Machine-learning estimates for real and hypothetical materials

strontium hafnium cadmium oxide SrHf$_{2}$CdO$_{6}$ (P2), Cd$_{\mathrm{i}}$ migration, ion charge: 2, path: the easiest by ML-HSE06 on a learned potential's paths => migration barrier 0.49 eV
calcium zirconate (CaZrO$_{3}$) (Pnma), V$_{\mathrm{Ca}}$ migration, ion charge: 2, path: the easiest by ML-r2SCAN on a learned potential's paths => migration barrier 2.88 eV
tin(II) bromide (SnBr$_{2}$) (Pnma), Br$_{\mathrm{i}}$ migration, ion charge: -1, path: the easiest by ML-r2SCAN+rVV10 on a learned potential's paths => migration barrier 0.12 eV
magnesium aluminum oxide Mg$_{2}$Al$_{2}$O$_{5}$ (P-1), V$_{\mathrm{O}}$ migration, ion charge: -2, path: the easiest by ML-r2SCAN on a learned potential's paths => migration barrier 1.29 eV
Ra2V2O7 (P-1), Ra migration by the vacancy mechanism, charge: 2, path: the easiest by ML-r2SCAN on a learned potential's paths => migration barrier 1.25 eV
chromium tin carbide Cr$_{3}$SnC (Pm-3m), C$_{\mathrm{i}}$ migration, path: the easiest by ML-r2SCAN on a learned potential's paths => migration barrier 1.02 eV
scandium indium nitride ScIn$_{2}$N$_{3}$ (I4/mmm), V$_{\mathrm{Sc}}$ migration, ion charge: 2, path: the easiest by ML-r2SCAN on a learned potential's paths => migration barrier 2.83 eV
Cu3Si (Pmmn), Cu migration by the vacancy mechanism, path: the easiest by ML-r2SCAN on a learned potential's paths => migration barrier 0.64 eV
gallium(III) selenide (Ga$_{2}$Se$_{3}$) (R-3m), V$_{\mathrm{Se}}$ migration, ion charge: -2, path: the easiest by ML-r2SCAN+rVV10 on a learned potential's paths => migration barrier 0.88 eV
Cs2KRb2TlBi2Cl12 (P2_1/c), interstitial Tl diffusion, ion charge: 1, path: the easiest by ML-r2SCAN+rVV10 on a learned potential's paths => migration barrier 0.44 eV
InGaSb2 (P63), Ga migration by the interstitial mechanism, charge: 3, path: the easiest by ML-r2SCAN+rVV10 on a learned potential's paths => migration barrier 0.66 eV
iron erbium boride Fe$_{3}$Er$_{20}$B$_{6}$ (Fm-3m), V$_{\mathrm{Er}}$ migration, path: the easiest by ML-r2SCAN on a learned potential's paths => migration barrier 0.98 eV
Se$_{5}$Sr$_{2}$Te (Cmm2), Se$_{\mathrm{i}}$ migration, path: the easiest by ML-r2SCAN+rVV10 on a learned potential's paths => migration barrier 0.39 eV
aluminum niobate (AlNbO$_{4}$) (C2/m), V$_{\mathrm{Al}}$ migration, ion charge: 3, path: the easiest by ML-r2SCAN on a learned potential's paths => migration barrier 1.86 eV
BLaO$_{4}$Sr (Pnma), V$_{\mathrm{Sr}}$ migration, ion charge: 2, path: the easiest by ML-r2SCAN on a learned potential's paths => migration barrier 1.63 eV
neodymium cobalt iridium oxide Nd$_{2}$CoIrO$_{6}$ (P2$_{1}$/c), V$_{\mathrm{Nd}}$ migration, ion charge: 3, path: the easiest by ML-r2SCAN+U on a learned potential's paths => migration barrier 2.58 eV
Cu$_{2}$S$_{3}$Te (Imm2), V$_{\mathrm{Cu}}$ migration, path: the easiest by ML-r2SCAN on a learned potential's paths => migration barrier 0.68 eV
BaZrO3 (Pnma), O migration by the vacancy mechanism, charge: -2, path: the easiest by ML-r2SCAN on a learned potential's paths => migration barrier 0.60 eV
AlS (P-6m2), S migration by the vacancy mechanism, path: the easiest by ML-r2SCAN on a learned potential's paths => migration barrier 1.47 eV
In5Bi2Te (Cm), Te migration by the interstitial mechanism, path: the easiest by ML-r2SCAN+rVV10 on a learned potential's paths => migration barrier 0.42 eV
KThW2Se2F13 (P21/m), F migration by the interstitial mechanism, charge: -1, path: the easiest by ML-r2SCAN+rVV10 on a learned potential's paths => migration barrier 0.38 eV
C$_{3}$GaTi$_{4}$ MAX phase, V$_{\mathrm{Ga}}$ migration, path: the easiest by ML-r2SCAN on a learned potential's paths => migration barrier 0.89 eV
C$_{16}$H$_{20}$FNO$_{2}$ (P1), F$_{\mathrm{i}}$ migration, ion charge: -1, path: the easiest by ML-HSE06 on a learned potential's paths => migration barrier 0.54 eV
barium niobium oxide Ba$_{2}$Nb$_{5}$O$_{9}$ (P4/mmm), V$_{\mathrm{O}}$ migration, path: the easiest by ML-r2SCAN on a learned potential's paths => migration barrier 1.47 eV